ML estimates:

When tetragonal TbNiGa3 (I4mm, No. 107) is calculated with ML-r2SCAN (remark: 4f moments left out), the largest atomic moment is 0.22 μB.
We ran ML-r2SCAN on rhombohedral Sc8Sb3Ca4Se (R-3m, No. 166) and found that its unscreened plasma energy of free electrons is 1.8 eV.